Neural-network predictions for possibly hypothetical materials (not first-principles results).

compound; symmetry; theory; remark; result
Ge1 Hf1 Se6 Zr1; P6322; ML-r²SCAN+rVV10; -; energy of formation -1.05 eV per atom
C1 La16; P3m1; ML-r²SCAN+rVV10, quasi-harmonic to first order; -; mean linear thermal expansion at 300 K by r2SCAN 10.7 10⁻⁶/K
Zn6InPd6Rh2Au; R3; ML-r²SCAN; -; shear modulus 48.1 GPa
melt-quenched amorphous La-In-Hf-Ti-O-N (cation ratio La:In:Hf:Ti = 51:23:19:7, N/(N+O) = 0.12); -; ML-r²SCAN with HSE06's shift; "a learned potential made the glass; this method failed a lab check"; predicted Tauc gap 3.53 eV